Estimated by a model fitted to DFT

AlN, C_{Al}–Zr_{Al} center
functional: estimated HSE06
association energy (C_{Al}⁺ + Zr_{Al}⁺ -> (C_{Al}-Zr_{Al})²⁺, positive if bound): 0.08 eV

4H-SiC, Cl_{C}–Cuᵢ center
functional: ML-predicted HSE06
association energy (EF at the CBM, positive if bound): 0.91 eV

beta-Ga2O3 in C2/m, Li on Ga's site next to Sc on Ga's site
functional: ML-estimated HSE06
association energy (Li_{Ga}⁰ + Sc_{Ga}⁰ -> (Li_{Ga}-Sc_{Ga})⁰, positive if bound): 0.18 eV

ceria (CeO₂) in Fm3̄m, N_{O}–Sc_{Ce} center
functional: surrogate HSE06
association energy (N_{O}⁵⁺ + Sc_{Ce}⁻ -> (N_{O}-Sc_{Ce})⁴⁺, positive if bound): 1.84 eV

GaN, Hf_{Ga}–Y_{Ga} center
functional: ML-estimated HSE06
association energy (Hf_{Ga}⁺ + Y_{Ga}⁰ -> (Hf_{Ga}-Y_{Ga})⁺, positive if bound): 0.07 eV

α-Al₂O₃, H in an interstitial position adjacent to vanadium in an interstitial position
functional: ML-estimated HSE06
association energy (Hᵢ⁻ + vanadiumᵢ⁰ -> (Hᵢ-vanadiumᵢ)⁻, positive if bound): 1.01 eV

hafnon (HfSiO₄), P_{Si}–Nᵢ center
functional: ML-HSE06
association energy (P_{Si}⁺ + Nᵢ³⁺ -> (P_{Si}-Nᵢ)⁴⁺, positive if bound): -1.12 eV

rutile SnO2 in P42/mnm, Ga on Sn's site next to Mg on Sn's site
functional: estimated HSE06
association energy (Ga_{Sn}⁻ + Mg_{Sn}⁰ -> (Ga_{Sn}-Mg_{Sn})⁻, positive if bound): 0.72 eV

monoclinic HfO2 in P21/c, Cu on Hf's site next to interstitial Li
functional: estimated HSE06
association energy (neutral defects, positive if bound): 5.7 eV

tungstenite (WS₂) in P6₃/mmc, Ge_{W}–La_{W} center
functional: estimated HSE06
association energy (neutral defects, positive if bound): 0.92 eV

h-BN, Ti_{B}–Hᵢ center
functional: estimated HSE06
association energy (Ti_{B}⁺ + Hᵢ⁻ -> (Ti_{B}-Hᵢ)⁰, positive if bound): 2.98 eV

GaAs, Lu_{Ga}–Cᵢ center
functional: surrogate HSE06
association energy (neutral defects, positive if bound): 0.39 eV

monoclinic ZrO₂ in P2₁/c, W_{Zr}–Y_{Zr} center
functional: ML-estimated HSE06
association energy (neutral defects, positive if bound): 3.36 eV

diamond cubic Si in Fd-3m, interstitial Ni next to interstitial O
functional: estimated HSE06
association energy (Niᵢ⁰ + Oᵢ⁰ -> (Niᵢ-Oᵢ)⁰, positive if bound): 0.36 eV

wurtzite BeO in P63mc, Ga on Be's site next to interstitial K
functional: surrogate HSE06
association energy (Ga_{Be}⁻ + Kᵢ⁻ -> (Ga_{Be}-Kᵢ)²⁻, positive if bound): 2.72 eV

ZnTe, S_{Te}–Niᵢ center
functional: surrogate HSE06
association energy (S_{Te}⁰ + Niᵢ²⁺ -> (S_{Te}-Niᵢ)²⁺, positive if bound): 0.09 eV

InP, Nb_{In}–Sc_{In} center
functional: ML-predicted HSE06
association energy (neutral defects, positive if bound): 0.03 eV

wurtzite ZnO in P63mc, C on Zn's site next to interstitial Cu
functional: ML-estimated HSE06
association energy (EF at the VBM, positive if bound): -0.77 eV

InGaZnO4 in P2/m, Mg on Ga's site next to Ta on Ga's site, an ordered alloy
functional: ML-HSE06
association energy (Mg_{Ga}⁻ + Ta_{Ga}²⁺ -> (Mg_{Ga}-Ta_{Ga})⁺, positive if bound): 0.87 eV

alpha-quartz SiO2 in P3221, interstitial Be next to interstitial Be
functional: estimated HSE06
association energy (neutral defects, positive if bound): 0.59 eV

β-Si3N4 in P63/m, C on Si's site next to interstitial Fe
functional: ML-predicted HSE06
association energy (C_{Si}²⁻ + Feᵢ⁰ -> (C_{Si}-Feᵢ)²⁻, positive if bound): 2.37 eV

c-In₂O₃, P_{O}–Hᵢ center
functional: surrogate HSE06
association energy (neutral defects, positive if bound): 1.53 eV

ordered Hf₀.₅Zr₀.₅O₂ in Pc, Ge_{Hf}–Zn_{Hf} center, ordered mixed crystal
functional: ML-predicted HSE06
association energy (neutral defects, positive if bound): 0.67 eV